Machine-learned estimates follow: all values approximate what the named method would give, and none is a calculation or measurement. Some random noise has been added.

What does surrogate HSE06 give for the pairwise binding energy of Y on the Si sublattice paired with Na at an interstitial site at nearest-neighbour distance in SiGe, ordered as zinc blende (the real alloy is random) (remark: all defects neutral)? about 2.3 eV.
Going by surrogate HSE06, the complex binding energy (sum of the two neutral formation energies minus that of the neutral pair) for substitutional Y on the Si site and C at a site normally held by Ge side by side in SiGe, ordered as zinc blende (the real alloy is random) should be 1.83 eV.
Result for interstitial Zr at the amorphous Sc0.9Si0.1O1.55/Ge(001) interface (remark: an idealized interface; a learned potential made the glass), surrogate r2SCAN level, dopant segregation energy (best interface site relative to the semiconductor interior, negative if the interface is preferred): -6.1 eV.
Here the neutral-interstitial binding energy for a single Na interstitial held at a vacancy whose nearest neighbours include four Sb in Ge is given by surrogate HSE06 as 1.3 eV.
For the complex formed when a single H interstitial joins a complex of one vacancy and three Sb on adjoining lattice sites in Si (remark: all defects neutral), the surrogate HSE06 incremental interstitial binding energy is about 2.8 eV.
The value we adopt for the surrogate r2SCAN interfacial segregation energy of an extra Ti atom between lattice sites at the VGe2/SiGe(001) interface (remark: an idealized interface) is about -2.6 eV.
For the relaxed separation work (lower of the values for leaving the impurity on the film or on the substrate) for the Ta(110)/Ti2N(111) (anti-rutile structure) interface with 7.8e14 atoms/cm² of Cr (remark: not checked against measurements), the surrogate r2SCAN value is 2.85 J/m2.
As for one B atom in place of a host Si atom in the interfacial region of V4As3/Si(111) (remark: an idealized interface), the dopant segregation energy (positive if the dopant prefers the semiconductor interior to every interface site) with surrogate r2SCAN comes out at -0.68 eV.
The surrogate HSE06 number for the complex binding energy (sum of the two neutral formation energies minus that of the neutral pair) of one Au atom in place of a host Zn atom adjacent to a vacancy left by a missing Zn atom in wurtzite ZnO is about 0.8 eV.
When a complex of a vacancy on the Ca sublattice and N on the F sublattice at nearest-neighbour separation in CaF2 (Fm-3m) is treated with surrogate HSE06, the defect binding energy (pair and separate parts all uncharged, positive means bound) is about 2.51 eV.
The surrogate r2SCAN functional places the relaxed work of separation for an interface holding an amount of B equivalent to 0.92 ML between Pd(001) and fluorite-type PbF2(111) (remark: not checked against measurements) at about 0.1 J/m².
What does surrogate r2SCAN give for the segregation energy (negative when the best interface site is more stable than a site inside the semiconductor) of interstitial Ti located at the Ge(001)/amorphous TiO2 boundary (remark: an idealized interface; a learned potential made the glass)? -4.9 eV.
